Estimates, from a fitted model

# ML-estimated thermal conductivity [W/(m K)]; ML-estimated mean atomic volume [Å³]; ML-estimated linear thermal expansion coefficient [10⁻⁶/K]; ML-estimated enthalpy of formation [eV/atom]; ML-estimated Debye temperature [K]
Bi2 Cl3 I6 K3: 0.28, 39, 32, -1.1, 126
Ho1 Nd1 O3: 2.2, 14.6, 9, -3.8, 403
Bi1 Mg1 Pd1: 43, 22, 15, -0.47, 218
Ge1 Se4 V4 (Pbam): 2.0, 17.9, 13, -0.79, 314
NiBiSeO: 2.9, 17.1, 16, -0.72, 208
Cs1 Na2 S3 Sc1: 1.1, 26, 24, -1.7, 252
Cu0.9Co0.1Br: 1.0, 23, 16, -0.54, 176
Ca1 O12 P2 S5 Te1: 1.6, 16.5, 18, -1.7, 282
Cmc21 FBr: 1.3, 22, 45, -0.57, 144
Pr2S2O: 2.1, 21, 11, -3.0, 294
As1 F1 Mn1 Pb1 S3: 0.9, 22, 14, -0.9, 209
Mg1 Rb2 S2 (Ibam): 1.3, 30, 25, -1.5, 210
Ga5Mo0.2O12Yb2.8: 4.8, 11.5, 7.3, -2.8, 500
Ba3Hf2Se7: 0.71, 29, 13, -1.9, 217
O1 P1 S1: 3.6, 20, 22, -1.1, 240
Cd0.01Ga0.99P0.99Se0.01: 41, 20, 5.0, -0.51, 431